Approximate values from a learned model for known or invented materials

HfNi4Pd [No. 191]
functional: ML-DFT (r2SCAN)
predicted SOC-corrected band gap: 0.0 eV

Ni2Ta2O7 [No. 12], (110)-oriented surface
functional: ML-r²SCAN+U
energy of occupied surface states above the valence band maximum: 0.28 eV